Values estimated by a neural network.

ML-DFT (r2SCAN) gives orthorhombic Sr2RhPtZn (Imm2, no. 44) a spectral width of the indefinite-permittivity range of 0.000 eV.
ML-DFT (r2SCAN) gives monoclinic Mg3Ni4Bi2 (C2/m, no. 12) a spectral width of the indefinite-permittivity range of 0.000 eV.
ML-DFT (r2SCAN) gives InPdGa (P-6m2) a spectral width of the indefinite-permittivity range of 0.000 eV.
ML-DFT (r2SCAN) gives tetragonal Y2Cu3AgAl4 (P-4m2, no. 115) a spectral width of the indefinite-permittivity range of 0.000 eV.
ML-DFT (r2SCAN) predicts that tetragonal MgHf2Al (P4/mmm, no. 123) has a spectral width of the indefinite-permittivity range of 0.000 eV.
ML-DFT (r2SCAN) predicts that triclinic Ga16Fe12AgPd3 (P1, no. 1) has a spectral width of the indefinite-permittivity range of 0.000 eV.
ML-DFT (r2SCAN) predicts that hexagonal Ni2Ge (P-62m, no. 189) has a spectral width of the indefinite-permittivity range of 0.000 eV.
ML-DFT (r2SCAN) gives tetragonal Hf4TiCo3Ge16Au8 (P4mm, no. 99) a spectral width of the indefinite-permittivity range of 0.000 eV.